Predictions of a model fitted to DFT for known or invented materials (not simulated directly)

crystal & functional & valence band offset E_v(Cu3NbS4) − E_v(InP) [eV] \\
\hline
Cu3NbS4(110)/InP(110) interface, fit 2 & ML-r²SCAN+rVV10 with HSE06 band edges & -0.28 \\